Surrogate-model predictions (not first-principles results)

compound; symmetry; case; method; energy to exchange two nearby atoms [eV]
LaPtGa2; Cmcm, orthorhombic; (Pt_Ga + Ga_Pt) defect complex, charge: 0; ML-r2SCAN meta-GGA; 0.92
V16SnSe12S12; Pmmm, orthorhombic; one sulfur and one vanadium atom with their lattice sites swapped, charge: 0; ML-r2SCAN meta-GGA; 4.29
Pd3Si; Pmmn, orthorhombic; (Pd_Si + Si_Pd) defect complex, charge: 0; ML-r2SCAN meta-GGA; 2.26
YGaO3; Pnma; Y and Ga on each other's sites, charge: 0; ML-r2SCAN meta-GGA; 2.57
LaIr2; P6_3/mmc, hexagonal; (Ir_La + La_Ir) defect complex, charge: 0; ML-r2SCAN meta-GGA; 4.80
CaTa6C3S6; C2/m, monoclinic; (Ta_S + S_Ta) defect complex, charge: 0; ML-r2SCAN+rVV10; 6.60
PdAg2Ga8; C2/m, monoclinic; (Ag_Pd + Pd_Ag) defect complex, charge: 0; ML-r2SCAN meta-GGA; 0.03
lithium ruthenate (Li2RuO3); P2_1/m, monoclinic; (Li_Ru + Ru_Li) defect complex, charge: 0; ML-r2SCAN meta-GGA; 1.73
Ba2Sr5Cl14; C2/c, monoclinic; (Ba_Sr + Sr_Ba) defect complex, charge: 0; ML-r2SCAN meta-GGA; 0.00
TaNi; Fd-3m; Ta and Ni on each other's sites, charge: 0; ML-r2SCAN meta-GGA; 1.65
La7BiO12; Pa-3, cubic; (La_Bi + Bi_La) defect complex, charge: 0; ML-r2SCAN meta-GGA; -0.30
Sc3N; I4/mcm; Sc and N on each other's sites, charge: 0; ML-r2SCAN+rVV10; 6.96
In3WO6; Cm, monoclinic; (O_W + W_O) defect complex, charge: 0; ML-r2SCAN meta-GGA; 6.98
LaAl2Ge2; I4/mmm; Ge and Al on each other's sites, charge: 0; ML-r2SCAN meta-GGA; 0.96
Cs4GeS4; P4_2/nmc, tetragonal; (Ge_Cs + Cs_Ge) defect complex, charge: 0; ML-r2SCAN meta-GGA; 3.45
PdBiSe; P2_13, cubic; (Pd_Bi + Bi_Pd) defect complex, charge: 0; ML-r2SCAN meta-GGA; 2.57